Throughout this document, values are a machine-learned model's estimates of what the named functional would produce, not calculations or measurements. Some random noise has been added.

In the estimated r2SCAN description of Bi occupying one Si site in the interfacial region of amorphous Al0.5Ca0.5O0.91N0.23/Si3Ge(001) (remark: an idealized interface; a learned potential made the glass), the dopant segregation energy (best interface site relative to the semiconductor interior, negative if the interface is preferred) is -0.8 eV.
The short answer is that the estimated r2SCAN segregation energy for a single Nb interstitial at the SiGe(110) face beneath a layer of Zr5Ge3 (remark: an idealized interface) is -1.8 eV.
Result for the Co (hcp)/SiGe(110) interface with the In-on-Si substitution (remark: an idealized interface), estimated r2SCAN level, solute segregation energy (energy with the dopant at its preferred interface site less that with it in the semiconductor): -0.5 eV.
Using estimated r2SCAN, we find that the segregation energy (dopant energy at the best interface site minus that inside the semiconductor) for In at a site normally held by Si at the junction of WSi2 (MoSi2 type) and Si(001) (remark: an idealized interface) is about -1.19 eV.
Within estimated r2SCAN, the dopant segregation energy (positive if the dopant prefers the semiconductor interior to every interface site) for Ge on a host lattice site at an interface site in the Zr2Ag/Si(001) stack (remark: an idealized interface) comes to 0.2 eV.
Here the segregation energy (energy change on moving the dopant from inside the semiconductor to its most stable interface site) for Sc at an interstitial site at the plane of contact between Y and Si(111) (remark: an idealized interface) is given by estimated r2SCAN as -0.4 eV.
For the Mn interstitial at the boundary between SiGe3(001) and a film of amorphous Al0.7Ca0.3O1.35 (remark: an idealized interface; a learned potential made the glass), we find the estimated r2SCAN best-site segregation energy to be -0.47 eV.
The estimated r2SCAN value of the segregation energy per atom (most stable interface position minus a position inside the semiconductor) for the amorphous Dy0.9Si0.1O1.55/SiGe(001) interface with Bi substituting for Si (remark: an idealized interface; a learned potential made the glass) is -0.5 eV.
What does estimated r2SCAN give for the dopant segregation energy (best interface site relative to the semiconductor interior, negative if the interface is preferred) of amorphous Tm0.7Al0.3O0.91N0.39 on SiGe3(001) with one Ag atom in an interstitial position at the interface (remark: an idealized interface; a learned potential made the glass)? -2.4 eV.
Q: What is the estimated r2SCAN dopant segregation energy (best interface site relative to the semiconductor interior, negative if the interface is preferred) for the TiCu2Al/Si(111) heterointerface hosting an interstitial O atom (remark: an idealized interface)? A: -0.4 eV.
The entry for one Sc atom in an interstitial position at the interface that Ge(110) forms with ErAs (remark: an idealized interface) records the estimated r2SCAN bulk-to-interface segregation energy as about -1.6 eV.
Density functional theory with estimated r2SCAN puts the minimum segregation energy (interface minus semiconductor interior, at the most favourable site) for the Al interstitial at an interface site in the LaSn3/Si(001) stack (remark: an idealized interface) at about -2.19 eV.
With exchange and correlation described by estimated r2SCAN, the segregation energy (negative when the best interface site is more stable than a site inside the semiconductor) for the S_i defect at the plane of contact between ErSi and Si(110) (remark: an idealized interface) is about -2.58 eV.
Going by estimated r2SCAN, the interfacial segregation energy (energy at the preferred interface site, taking the semiconductor interior as zero) for the Er3Si5 (AlB2 type with ordered vacancies)/Ge(110) interface with N on the Ge sublattice (remark: an idealized interface) should be about -2.6 eV.
Within the estimated r2SCAN approximation, the bulk-to-interface segregation energy for one O atom in an interstitial position at an interface site in the YPb2/Si(001) stack (remark: an idealized interface) takes the value -1.4 eV.
